| Formula | Symmetry | Theory | Bulk modulus B [GPa] |
|---|---|---|---|
| Rh4PdGe5 | P4/mmm | ML-r²SCAN | 177 |
| AgBaGaY | Amm2, orthorhombic | ML-r²SCAN | 37 |
| MgPt7 | Fmmm, orthorhombic | ML-r²SCAN | 239 |
| IrPt6Rh | C2/m, monoclinic | ML-r²SCAN | 275 |
| As15Hg8PPd2Ru | P-1, triclinic | ML-r²SCAN | 43 |
| PtAuMg2 | P4/mmm | ML-r²SCAN | 115 |
| RbSb | P21/c, monoclinic | ML-r2SCAN+rVV10 | 15 |
| AlGa3As3P | P-1 | ML-r2SCAN+rVV10 | 75 |
| AlVO4 | Pnc2 | ML-r²SCAN | 211 |
| CoHf4N2Ni | Pm, monoclinic | ML-r²SCAN | 194 |
| LaAlNi2 | R-3m | ML-r²SCAN | 84 |
| Ni2SiTa | Imm2, orthorhombic | ML-r²SCAN | 232 |
| Mg2Rh3MnS8 | R-3m | ML-r²SCAN | 92 |
| Co12HfMnNiPd | Pm, monoclinic | ML-r²SCAN | 186 |
| Lu2SiO5 | C2/c | ML-r²SCAN | 113 |
| Ge3Ni12W | P4/mmm, tetragonal | ML-r²SCAN | 224 |